Surrogate-model predictions

compound	space group	system	method	remark	result
ZrO2	#137	interstitial Pt diffusion, tetragonal, net charge 0	ML-estimated HSE06	-	migration barrier 1.47 eV
SnO2	#136	interstitial vanadium diffusion, rutile, doubly positive	estimated r2SCAN	-	migration barrier 0.92 eV
GaN	-	defect pair of a substitutional Hf impurity at the Ga site and a substitutional Cd impurity at the Ga site (Hf_Ga–Cd_Ga)	estimated HSE06	shallow levels aren't counted	transition level ε(+1/0) measured from the VBM 0.07 eV
2H-MoS2	#194	defect pair of a substitutional Y impurity at the Mo site and a substitutional C impurity at the Mo site (Y_Mo–C_Mo)	ML-HSE06	-	pair binding energy for C_Mo′ + Y_Mo′ ⇌ (C_Mo–Y_Mo)′′ (isolated defects minus complex) 0.84 eV
anatase (TiO2)	-	defect pair of interstitial H and a substitutional Si impurity at the O site (H_i–Si_O)	ML-HSE06	-	pair binding energy for Si_O^{••••} + H_i^{•} ⇌ (Si_O–H_i)^{•••••} (isolated defects minus complex) 0.04 eV
rutile GeO2	P42/mnm	Na on Ge's site next to W on Ge's site	ML-HSE06	-	pair binding energy for Na_Ge′′′ + W_Ge^{••} ⇌ (Na_Ge–W_Ge)′ (isolated defects minus complex) 2.81 eV
InGaZnO4	P2/m	As on Zn's site next to a vacancy of Zn, an ordered alloy	ML-predicted HSE06	shallow levels aren't counted	transition level ε(0/-1) measured from the VBM 2.61 eV
4H-SiC	P63mc	F on C's site next to Zn on C's site	ML-estimated HSE06	shallow levels aren't counted	transition level ε(+1/0) measured from the VBM 1.8 eV
theta-Al2O3	-	defect pair of a substitutional Te impurity at the O site and a substitutional Ba impurity at the Al site (Te_O–Ba_Al)	ML-HSE06	-	pair binding energy for Ba_Al^{•} + Te_O^{••} ⇌ (Ba_Al–Te_O)^{•••} (isolated defects minus complex) 3.17 eV
cubic In2O3	-	defect pair of interstitial Ni and a substitutional La impurity at the In site (Ni_i–La_In)	ML-predicted HSE06	-	pair binding energy for La_In^{×} + Ni_i^{×} ⇌ (La_In–Ni_i)^{×} (isolated defects minus complex) 0.15 eV
2H-WSe2	#194	defect pair of a substitutional Ta impurity at the W site and a substitutional Lu impurity at the W site (Ta_W–Lu_W)	ML-HSE06	shallow levels aren't counted	transition level ε(-2/-3) measured from the VBM 1.15 eV
AlN	P63mc	Se migration by the interstitial mechanism, wurtzite, charge +2	estimated r2SCAN	-	migration barrier 1.6 eV